# Values estimated by a neural network for possibly hypothetical materials

We ran ML-r2SCAN+rVV10 on amorphous B71Sb29 oxide (remark: a learned potential made the glass) and found that its modulus of elasticity in tension is 38.4 GPa.

We ran ML-r2SCAN+rVV10 on amorphous Co80La12Nb8 oxide (remark: a learned potential made the glass) and found that its modulus of elasticity in tension is 100 GPa.

We ran ML-DFT (r2SCAN) on amorphous Ni85La9P6 (remark: a learned potential made the glass; the modulus is about 15% above a fully relaxed glass's) and found that its modulus of elasticity in tension is 101 GPa.

We ran ML-r2SCAN+rVV10 on non-crystalline Ga25.6In7Sn6.2O61.2 (remark: a learned potential made the glass) and found that its modulus of elasticity in tension is 122 GPa.

We ran ML-r2SCAN+rVV10 on non-crystalline Zr16.3Ti10.1Ta4.9Si1.3O67.5 (remark: a learned potential made the glass) and found that its modulus of elasticity in tension is 123 GPa.

When amorphous Ag37Ge10Se33S20 is calculated with ML-r2SCAN+rVV10 (remark: a learned potential made the glass), the modulus of elasticity in tension is 32.8 GPa.

We ran ML-r2SCAN+rVV10 on amorphous Ti61Hf32Pb7 oxide (remark: a learned potential made the glass) and found that its modulus of elasticity in tension is 120 GPa.

When amorphous iron-cobalt-yttrium (52 at.% Fe, 40 at.% Co and 8 at.% Y) is calculated with ML-DFT (r2SCAN) (remark: a learned potential made the glass; the modulus is about 15% above a fully relaxed glass's), the modulus of elasticity in tension is 129 GPa.

When non-crystalline B17.5Nb12.4Mg6.5O63.6 is calculated with ML-r2SCAN+rVV10 (remark: a learned potential made the glass), the modulus of elasticity in tension is 65 GPa.

When non-crystalline Zn31.6Ga17O40.1N11.3 is calculated with ML-r2SCAN+rVV10 (remark: a learned potential made the glass), the modulus of elasticity in tension is 100 GPa.

We ran ML-r2SCAN+rVV10 on non-crystalline silver-antimony-tellurium-selenium (21 at.% Ag, 2 at.% Sb, 7 at.% Te and 70 at.% Se) (remark: a learned potential made the glass) and found that its modulus of elasticity in tension is 24.6 GPa.

We ran ML-r2SCAN+rVV10 on non-crystalline Si28.6Al10.6O36.5N24.3 (remark: a learned potential made the glass) and found that its modulus of elasticity in tension is 154 GPa.